Neural-network predictions for known or invented materials (not calculations).

formula & symmetry & method & hole mass [m₀] \\
\hline
Ca3P2S8 & P-3m1, No. 164 & ML-r²SCAN & 0.94 \\
C15H9F5N2O2 & P-1 & ML-r²SCAN+rVV10 & 9.7 \\
Ga6Al5O15F3 & P63/m, No. 176 & ML-r²SCAN & 5.3 \\
TaTcO4 & I41md, No. 109 & ML-r²SCAN+U & 1.64 \\